Surrogate-model predictions

According to surrogate r²SCAN+rVV10, Ag(110) (Fm$\bar{3}$m) on top of DyH$_{2}$(111) (Fm$\bar{3}$m) has a work of separation of 1.65 J/m².